# Surrogate-model predictions

Calculations on orthorhombic CaMn6Co12Sb2O40 (Pbca) with ML-r2SCAN+U yield a predicted band gap of 0.7 eV.
With ML-r2SCAN+rVV10, we obtain for orthorhombic CsRb2LiCl4 (Cmcm) a conduction-band effective mass of 0.5 m_e.
With ML-r2SCAN, we obtain for a (11-23) slab of rhombohedral Ca3KO6 (R-3) an ionization potential of 3.7 eV.
With ML-r2SCAN, we obtain for rhombohedral GdCrSiPS6 (R3m) (at 300 K) a κ_L (isotopically pure) of 4 W/m-K.